Surrogate-model predictions

Calculations on a hexagonal BeO(0001)B/orthorhombic PbO(100) stack with estimated r2SCAN+rVV10 yield an ideal work of separation (W_sep) of 0.9 J m-2.